Values estimated by a neural network for real and hypothetical materials

bilayer InSb2S4Cl by ML-r2SCAN+rVV10 (remark: this method failed a lab check) → ideal work of separation 0.41 J/m²
BL Fe2PTe2 by ML-r2SCAN+rVV10 (remark: this method failed a lab check) → ideal work of separation 0.36 J/m²
BL PtI4 by ML-r2SCAN+rVV10 (remark: this method failed a lab check) → ideal work of separation 0.27 J/m²
BL BiPSe3 by ML-r2SCAN+rVV10 (remark: this method failed a lab check) → ideal work of separation 0.27 J/m²
BL NbNi2Te2 by ML-r2SCAN+rVV10 (remark: this method failed a lab check) → ideal work of separation 0.38 J/m²
BL La2I5 by ML-r2SCAN+rVV10 (remark: this method failed a lab check) → ideal work of separation 0.22 J/m²
BL PdTaS4 by ML-r2SCAN+rVV10 (remark: this method failed a lab check) → ideal work of separation 0.35 J/m²
BL RuBr3 by ML-r2SCAN+rVV10 (remark: this method failed a lab check) → ideal work of separation 0.23 J/m²
bilayer Cd(OH)2 by ML-r2SCAN+rVV10 (remark: this method failed a lab check) → ideal work of separation 0.55 J/m²
BL CoPtTe4 by ML-r2SCAN+rVV10 (remark: this method failed a lab check) → ideal work of separation 0.72 J/m²
2L black P by ML-r2SCAN+rVV10 (remark: this method failed a lab check) → ideal work of separation 0.37 J/m²
BL Pd5AlI2 by ML-r2SCAN+rVV10 (remark: this method failed a lab check) → ideal work of separation 0.39 J/m²
BL NbCoTe4 by ML-r2SCAN+rVV10 (remark: this method failed a lab check) → ideal work of separation 0.36 J/m²
BL CaSO3 by ML-r2SCAN+rVV10 (remark: this method failed a lab check) → ideal work of separation 0.30 J/m²
BL MoAg2Se4 by ML-r2SCAN+rVV10 (remark: this method failed a lab check) → ideal work of separation 0.29 J/m²
bilayer TiAlS4 by ML-r2SCAN+rVV10 (remark: this method failed a lab check) → ideal work of separation 0.32 J/m²